# Approximate values from a learned model for possibly hypothetical materials (not calculations)

At the ML-DFT (r2SCAN) level, LiIn(CO3)2 (space group R-3) shows a bulk modulus of 82 GPa.
At the ML model of a learned potential level, amorphous Ti61Sb39 oxide shows a density (d) of 4.41 g/cc.
According to ML-hybrid DFT (HSE06), substitutional As on the Si site in O₇P₂Si (space group P6₃/m, #176) (remark: further charges may be stable) has a charge-state transition level (0/+) referenced to the VBM of 3.99 eV.
At the ML model of a dielectric-dependent hybrid+SOC level, the KₓAg₁₋ₓNbO₃ (x = 0.5)/KTaO₃ heterojunction, pseudomorphic on NaNb₀.₅Sb₀.₅O₃(001) (remark: this method failed a lab check) shows a conduction band offset ΔEc (positive if lower in the first layer) of 0.56 eV.
According to ML-r2SCAN+rVV10, amorphous Ag39Si45Te16 (remark: a learned potential made the glass) has an elastic modulus of 58 GPa.
At the ML-DFT (r2SCAN) level, Na3CaPSeO5 (space group C2) shows an effective mass of holes of 5.9 m₀.
According to ML-HSE06+SOC, the InₓAl₁₋ₓAs (x = 0.9375)/AlAs₁₋ₓSbₓ (x = 0.875) heterojunction, pseudomorphic on In₀.₂₅Al₀.₇₅Sb(001) (remark: this method failed a lab check) has a valence band offset ΔEv (positive if lower in the second layer) of -0.07 eV.
According to ML-HSE06+SOC, the Zn₀.₉₃₇₅Cd₀.₀₆₂₅S₀.₆₂₅Te₀.₃₇₅/ZnS₁₋ₓSeₓ (x = 0.875) heterojunction, pseudomorphic on GaAs(001) (remark: this method failed a lab check) has a conduction band offset ΔEc (positive if lower in the first layer) of -0.08 eV.
According to ML-DFT (r2SCAN), a (0 1 0)-oriented Co₂Si₃Te₂Ti surface (space group Cmcm, #63) has a r²SCAN ΔE_ads(H) of 0.31 eV.
At the ML-DFT (r2SCAN) level, HfGe on diamond(001) shows an interfacial energy of 3.29 J/m^2.
According to ML-DFT (r2SCAN), Co₃Be/a-ZrO₂ (remark: a learned potential made the glass) has an unrelaxed W_sep of 2.49 J/m^2.
At the ML-DD-RSH-CAM level, As on Se's site in Na2PtSe2 (space group Cmc21) (remark: further charges may be stable) shows a charge-state transition level (0/+) referenced to the VBM of 0.30 eV.
At the ML-hybrid DFT (HSE06) level, an O-site vacancy in double perovskite La₂MgO₆Pt (remark: further charges may be stable) shows a charge-state transition level (0/+) referenced to the VBM of 1.12 eV.
According to an ML model of the study of adsorption in HSE06+D4 (starting from r2SCAN's structures), a (0 0 1)-oriented PtW surface (space group Pmmn, #59) has an energy of adsorption of oxygen from D4-corrected HSE06 of -0.35 eV.
According to ML-r2SCAN with HSE06's shift, a-Ge₂₄Se₆₇S₉ (remark: a learned potential made the glass; this method failed a lab check) has an estimated optical band gap (Tauc) of 1.81 eV.
According to ML-DFT (r2SCAN), a-La₀.₅₃Y₀.₄₇O₀.₇₆₆N₀.₄₉ (remark: a learned potential made the glass) has a formation energy per atom of -2.36 eV/atom.